Machine-learning estimates, not calculations

HfO2 in Pca21, nearest-neighbor pair of Na at a Hf site and a N_O substitution; ML-predicted HSE06 (remark: shallow levels aren't counted); -3/-4 level, VBM-referenced: 2.83 eV
zircon-type ZrSiO4, Ta_Si substitution beside Sr in place of one Si atom; ML-HSE06 (remark: shallow levels aren't counted); +2/+1 level relative to the VBM: 0.67 eV